Predictions of a model fitted to DFT for materials that may not exist

Within ML-DFT (r2SCAN), LaNdRhSmO₆ (space group Cm, #8) (temperature: 300) is found to have an average lattice thermal conductivity κL at 300 K without isotope scattering (Boltzmann transport equation, r2SCAN) of 3.7 W/(m·K). dicalcium ferrite (Ca₂Fe₂O₅) (space group Ima2, #46) (calculated at 300 K) was studied in ML-r²SCAN+U, where its kL (no isotope scattering) equals 3.04 W/(m·K). Within ML-r²SCAN+rVV10, Be₈B₃Te₂S₆O₃ (space group C2/m, #12) (calculated at 300 K) is found to have a kL (no isotope scattering) of 27.9 W/(m·K). ZnIn₄Sb₄Te (space group R3m, #160) (calculated at 300 K) was studied in ML-r²SCAN+rVV10, where its kL (no isotope scattering) equals 6.8 W/(m·K). alpha-gallium germanium telluride was studied in ML-r²SCAN+rVV10, where its average lattice thermal conductivity κL at 300 K without isotope scattering (Boltzmann transport equation, r2SCAN) equals 15.2 W/(m·K). potassium barium copper oxide (K₈Ba₇Cu₈O₁₅) (space group P4/mmm, #123) (calculated at 300 K) was studied in ML-r²SCAN+U, where its kL (no isotope scattering) equals 1.24 W/(m·K). Cs₂Li₂GeO₄ (space group P1̄, #2) (calculated at 300 K) was studied in ML-r²SCAN+U, where its kL (no isotope scattering) equals 1.08 W/(m·K). cesium barium copper bromide (CsBaCuBr₄) (space group P2₁/m, #11) was studied in ML-DFT (r2SCAN), where its average lattice thermal conductivity κL at 300 K without isotope scattering (Boltzmann transport equation, r2SCAN) equals 0.32 W/(m·K). Within ML-r²SCAN+U, Ca2Ta2VO8 (space group C2/c) (at 300 K) is found to have a kL (no isotope scattering) of 2.97 W/(m·K). Within ML-DFT (r2SCAN), barium lead titanium oxide (BaPbTi₂O₆) (space group R3m, #160) (calculated at 300 K) is found to have a kL (no isotope scattering) of 2.71 W/(m·K). Within ML-r²SCAN+rVV10, francium indium telluride (FrIn₅Te₈) (space group P2, #3) (temperature: 300) is found to have an average lattice thermal conductivity κL at 300 K without isotope scattering (Boltzmann transport equation, r2SCAN) of 0.74 W/(m·K). copper iron aluminum oxide (CuFeAlO₄) (space group C222₁, #20) (calculated at 300 K) was studied in ML-r²SCAN+U, where its kL (no isotope scattering) equals 8.2 W/(m·K). Within ML-DFT (r2SCAN), Cu2MgSiTe4 (space group Pca21) is found to have an average lattice thermal conductivity κL at 300 K without isotope scattering (Boltzmann transport equation, r2SCAN) of 4.5 W/(m·K). Within ML-DFT (r2SCAN), Sr3Mg7Si2HgAs10 (space group P212121) (at 300 K) is found to have a kL (no isotope scattering) of 0.96 W/(m·K). Within ML-DFT (r2SCAN), Pr₂SeTe₂ (space group P3̄m1, #164) is found to have an average lattice thermal conductivity κL at 300 K without isotope scattering (Boltzmann transport equation, r2SCAN) of 2.28 W/(m·K). ScAl3Si3N8 (space group P3m1) (at 300 K) was studied in ML-DFT (r2SCAN), where its kL (no isotope scattering) equals 90 W/(m·K).